Properties predicted by machine learning for real and hypothetical materials (not first-principles results)

Formula	Method	Remark	Formation energy per atom [eV/atom]
amorphous Mg40Sn33Zn16In11 oxide	ML-r2SCAN+rVV10	a learned potential made the glass	-2.1